{"compound": "magnesium sulfide", "space_group": "Fm-3m, no. 225", "system": "Li-for-Mg substitution", "method": "an ML model of the study of a defect (r2SCAN, against HSE06's band edges, with one trapped carrier's self-interaction removed)", "remark": "further charges may be stable", "mid-gap defect formation energy in the most favourable chemical-potential limit [eV]": -0.4}